Surrogate-model predictions for materials that may not exist (not first-principles results).

CaCr4Ge4O15 (Cmc2_1); ML-r2SCAN; c-axis electron effective mass 4 mₑ
Fe3TiP6Te2O24 (R3); ML-r2SCAN+U; c-axis electron effective mass 18 mₑ
C7H14F2O3 (Pmn2_1); ML-r2SCAN+rVV10; c-axis electron effective mass 2.0 mₑ
BaCaGeS4 (P2_1/m); ML-r2SCAN+rVV10; c-axis electron effective mass 0.8 mₑ
Ca2GaN2H (Pnma); ML-r2SCAN; c-axis electron effective mass 0.7 mₑ
NaHf2N3 (Cmcm); ML-r2SCAN; c-axis electron effective mass 0.4 mₑ
SnMo31S64 (P-6m2); ML-r2SCAN+rVV10; c-axis electron effective mass 4 mₑ
TlPbO2Br (Cmcm); ML-r2SCAN+rVV10; c-axis electron effective mass 0.4 mₑ
K2CoCl4F2 (C2/m); ML-r2SCAN+U; c-axis electron effective mass 4 mₑ
La2MgO4 (I4/mmm); ML-r2SCAN; c-axis electron effective mass 0.7 mₑ
Fr3PdH7 (P2_12_12_1); ML-r2SCAN; c-axis electron effective mass 1.0 mₑ
CaMn4O8 (R-3); ML-r2SCAN+U; c-axis electron effective mass 6 mₑ
Sb2O2(TeO3) (Aem2); ML-r2SCAN+rVV10; c-axis electron effective mass 0.8 mₑ
LiBi3O4Br2 (Amm2); ML-r2SCAN; c-axis electron effective mass 1.3 mₑ
GaRhMoO6 (P42nm); ML-r2SCAN; c-axis electron effective mass 1.3 mₑ
Bi2Ge2S5 (P-3m1); ML-r2SCAN; c-axis electron effective mass 1.8 mₑ
Ca2Mg3Co4O11 (P3); ML-r2SCAN; c-axis electron effective mass 4 mₑ
PtF4 (P2_12_12_1); ML-r2SCAN; c-axis electron effective mass 5 mₑ
LiUI6 (P-31m); ML-r2SCAN+rVV10; c-axis electron effective mass 4 mₑ
BaMn2Zr2O7 (Imm2); ML-r2SCAN+U; c-axis electron effective mass 1.6 mₑ
Cr6As4S4O9 (P-3); ML-r2SCAN; c-axis electron effective mass 4 mₑ
Na2NpI6 (R-3); ML-r2SCAN+rVV10; c-axis electron effective mass 15 mₑ
NiSn2At6 (P-31m); ML-r2SCAN+U+rVV10; c-axis electron effective mass 2.2 mₑ
Ba3Bi2O8 (R-3m); ML-r2SCAN; c-axis electron effective mass 0.5 mₑ
K3Mg2Cr3F15 (P2_12_12_1); ML-r2SCAN+U; c-axis electron effective mass 17 mₑ
CaHg6MnO8 (P4/mmm); ML-r2SCAN+U; c-axis electron effective mass 0.4 mₑ
BaY2Se4 (Cmcm); ML-r2SCAN+rVV10; c-axis electron effective mass 1.0 mₑ
FeTeF (Pnnm); ML-r2SCAN+rVV10; c-axis electron effective mass 3 mₑ
Na3MoF7 (Cm); ML-r2SCAN+U; c-axis electron effective mass 8 mₑ
TiScTeO6 (P4_2nm); ML-r2SCAN+U; c-axis electron effective mass 3 mₑ
FrCs3Br4 (Cmmm); ML-r2SCAN+rVV10; c-axis electron effective mass 0.4 mₑ
NbCr2VS6 (R3); ML-r2SCAN+U; c-axis electron effective mass 2.0 mₑ